Within ML-r2SCAN meta-GGA, Tl3MgRa2F9 [P-3m1, No. 164] is found to have a hole mass (along c) of 5.1 m_e. Si24PoSe47 [P1, No. 1] was studied in ML-r²SCAN+rVV10, where its hole mass (along c) equals 4.1 m_e. GeAs2S4 [R-3m, No. 166] was studied in ML-r²SCAN+rVV10, where its hole mass (along c) equals 0.81 m_e. Na6GeO5 [I4mm, No. 107] was studied in ML-r2SCAN meta-GGA, where its hole mass (along c) equals 11.6 m_e. Li2B4O7 [P321] was studied in ML-r2SCAN meta-GGA, where its hole mass (along c) equals 8.2 m_e. MoBO3 [Cmcm] was studied in ML-r²SCAN+U, where its hole mass (along c) equals 3.6 m_e. Within ML-r²SCAN+rVV10, LaAcO2Te [Pmmn, No. 59] is found to have a hole mass (along c) of 3.1 m_e. Within ML-r²SCAN+rVV10, CaSrOTe [Cmcm, No. 63] is found to have a hole mass (along c) of 0.64 m_e. SrZnGe2O6 [C2/c] was studied in ML-r²SCAN+U, where its hole mass (along c) equals 2.24 m_e. Within ML-r2SCAN meta-GGA, Na2RaZrF8 [Cmmm] is found to have a hole mass (along c) of 6.1 m_e. Within ML-r²SCAN+U, Rb3Tl7V4GeCl24 [R-3, No. 148] is found to have a hole mass (along c) of 11.3 m_e. InGaWO6 [P-1, No. 2] was studied in ML-r2SCAN meta-GGA, where its hole mass (along c) equals 2.73 m_e. Within ML-r²SCAN+U, Cs3TaV3Ag3Sn3O17 [C2/c] is found to have a hole mass (along c) of 8.8 m_e. CdY2VO6 [Cm] was studied in ML-r²SCAN+U, where its hole mass (along c) equals 8.1 m_e. K2HgMnCl6 [P-1] was studied in ML-r²SCAN+U+rVV10, where its hole mass (along c) equals 1.33 m_e.